Estimates for ideal, clean interfaces

fcc Cu (111) with a hexagonal ScB₂ (11-20) overlayer; ML-estimated r2SCAN+rVV10; work of separation: 3.43 J/m²
hexagonal PtSb (10-11) with a hexagonal YSi₂ (11-20) overlayer; ML-estimated r2SCAN+rVV10; work of separation: 2.34 J/m²